Estimated by a model fitted to DFT

P63/mmc Os(0001) on P4132 Ta3Al2C(110) by estimated r2SCAN+rVV10 => work of separation W_sep 4.86 J/m²
La4Ti3O12 (0001) covered by Sm (0001) by estimated r2SCAN+rVV10 (remark: this method failed a lab check: work of separation) => work of separation W_sep 1.76 J/m²
Zr3GeO8 (001) covered by Ta3Al2C (100) by estimated r2SCAN+rVV10 (remark: this method failed a lab check: work of separation) => work of separation W_sep 2.49 J/m²
Sn (100)/Mg-ended MgB2 (0001) (aluminium diboride structure) interface by estimated r2SCAN+rVV10 (remark: this method has passed no lab check, and failed one on pairs that react) => work of separation W_sep 1.61 J/m²
RbSmO2 (10-14) covered by Sr3BiN (110) by estimated r2SCAN+rVV10 => work of separation W_sep 0.57 J/m²
YbIn (111) covered by HfMo2 (111) by estimated r2SCAN+rVV10 => work of separation W_sep 3.95 J/m²
SrO (100) covered by δ-NbN (100) by estimated r2SCAN+rVV10 (remark: this method failed a lab check: work of separation) => work of separation W_sep 1.16 J/m²
R-3m Ti5Al2C3(0001) on Cmcm YSi(001) by estimated r2SCAN+rVV10 => work of separation W_sep 2.71 J/m²
BaZrN2 (001) covered by PdGa (110) by estimated r2SCAN+rVV10 (remark: this method failed a lab check: work of separation) => work of separation W_sep 1.52 J/m²
TiO2 (101) [I41/amd] covered by c-BN (110) by estimated r2SCAN+rVV10 => work of separation W_sep 1.34 J/m²
V3B4 (001) covered by TiSi (210) by estimated r2SCAN+rVV10 => work of separation W_sep 3.9 J/m²
monoclinic ZrO2 (110) covered by ThS2 (001) by estimated r2SCAN+rVV10 => work of separation W_sep 1.25 J/m²
SrSn (111) covered by TaMoN (001) by estimated r2SCAN+rVV10 => work of separation W_sep 1.1 J/m²
ThTe (110) covered by Sb (0001) by estimated r2SCAN+rVV10 => work of separation W_sep 1.02 J/m²
Zn (0001)/HfO2 (110) (polar orthorhombic hafnia structure) interface by estimated r2SCAN+rVV10 (remark: this method failed a lab check: a work of adhesion's change between two substrates) => work of separation W_sep 1.04 J/m²
Ag (111) covered by LaCu2 (0001) by estimated r2SCAN+rVV10 => work of separation W_sep 2.17 J/m²
Rh (111)/Ca-ended CaTiO3 (010) (orthorhombic perovskite structure) interface by estimated r2SCAN+rVV10 (remark: this method failed a lab check: a work of adhesion's change between two substrates) => work of separation W_sep 1.22 J/m²
RbDyO2 (0001) covered by BaZnO2 (10-10) by estimated r2SCAN+rVV10 => work of separation W_sep 0.71 J/m²
Mg (10-10) covered by Cu3Sn (100) by estimated r2SCAN+rVV10 => work of separation W_sep 1.68 J/m²
Mg3Sb2 (10-11) covered by Au (110) by estimated r2SCAN+rVV10 (remark: this method failed a lab check: work of separation) => work of separation W_sep 1.58 J/m²
hexagonal Co (0001) covered by ZrB2 (10-11) by estimated r2SCAN+rVV10 => work of separation W_sep 4.1 J/m²
ScPd3 (111) covered by tetragonal MoO2 (101) by estimated r2SCAN+rVV10 => work of separation W_sep 2.65 J/m²
Im-3m Ir3Ge7(100) on Pm-3m HfIr3(100) by estimated r2SCAN+rVV10 => work of separation W_sep 4.33 J/m²
RbTbS2 (10-14) covered by RuO2 (101) by estimated r2SCAN+rVV10 (remark: this method failed a lab check: work of separation) => work of separation W_sep 0.95 J/m²
LaRh2 (100) covered by ZrC (100) by estimated r2SCAN+rVV10 => work of separation W_sep 2.6 J/m²
BP (100) covered by Ga (001) by estimated r2SCAN+rVV10 (remark: this method failed a lab check: work of separation) => work of separation W_sep 2.44 J/m²
Fm-3m Al(111) on R-3 MnTiO3(0001) by estimated r2SCAN+rVV10 (remark: this method failed a lab check: work of separation) => work of separation W_sep 1.98 J/m²
Rh (001)/MoO2 (010) (tugarinovite structure) interface by estimated r2SCAN+rVV10 (remark: this method has passed no lab check, and failed one on pairs that react) => work of separation W_sep 2.32 J/m²
WSe2 (0001) covered by BaTe (100) by estimated r2SCAN+rVV10 => work of separation W_sep 0.31 J/m²
GaSb (110) covered by YMg (110) by estimated r2SCAN+rVV10 (remark: this method failed a lab check: work of separation) => work of separation W_sep 1.83 J/m²
Sm (0001) covered by Mo5Si3 (110) by estimated r2SCAN+rVV10 => work of separation W_sep 3.29 J/m²
P6/mmm ScB2(10-11) on P212121 Ag2SiO3(011) by estimated r2SCAN+rVV10 (remark: this method failed a lab check: work of separation) => work of separation W_sep 2.2 J/m²